ML-r²SCAN predicts that the (110) MnFeCu2 surface in I4/mmm has a work function Φ of 4.30 eV.